{"compound": "Ti3NiB5", "space_group": "P-62c", "method": "ML-r2SCAN", "volume [Å³/atom]": 9.17}